* amorphous Si56Sr26Al18 oxide: an ML model of a learned potential density 3.0 g/cm3
* amorphous Si63Al27Y10 oxide: an ML model of a learned potential density 2.6 g/cm3
* melt-quenched amorphous Ge0.07As0.28Sb0.3Se0.35: an ML model of a learned potential density 5.1 g/cm3
* melt-quenched amorphous Al0.56La0.44O1.5: an ML model of a learned potential density 4.6 g/cm3
* melt-quenched amorphous Ge0.19Te0.36S0.45: an ML model of a learned potential density 3.9 g/cm3
* melt-quenched amorphous Si0.11Te0.89: an ML model of a learned potential density 5.3 g/cm3
* melt-quenched amorphous Si0.43Al0.28Sc0.29O1.715: an ML model of a learned potential density 2.8 g/cm3
* amorphous As52Ga2S46: an ML model of a learned potential density 3.4 g/cm3
* melt-quenched amorphous In0.29As0.23Se0.48: an ML model of a learned potential density 5.0 g/cm3
* melt-quenched amorphous SiYTiOxNy (Si:Y:Ti = 57:35:8, O:N = 91:9): an ML model of a learned potential density 3.5 g/cm3
* melt-quenched amorphous Si0.69Y0.18La0.07Ti0.06O1.875: an ML model of a learned potential density 3.1 g/cm3
* amorphous Sb8Te4Se81S7: an ML model of a learned potential density 4.3 g/cm3
* melt-quenched amorphous Ga0.06Ge0.46Se0.48: an ML model of a learned potential density 4.7 g/cm3
* melt-quenched amorphous Al0.14Ge0.4Sb0.17S0.29: an ML model of a learned potential density 4.2 g/cm3
* melt-quenched amorphous Si0.22Te0.78: an ML model of a learned potential density 4.7 g/cm3
* melt-quenched amorphous Si0.11Sb0.04Se0.85: an ML model of a learned potential density 3.9 g/cm3